Surrogate-model predictions

Compound & Space group & System & Functional & Remark & Result \\
\hline
3C-CSi & F-43m, cubic & vacancy-mediated Ca diffusion on the C sublattice, charge state +2 & surrogate r²SCAN & - & migration barrier 4.99 eV \\
monoclinic HfO2 & P21/c, monoclinic & In-vacancy pair (In_Hf–V_Hf) & surrogate HSE06 & shallow levels aren't counted & transition level above valence band (-3/-5) 2.44 eV \\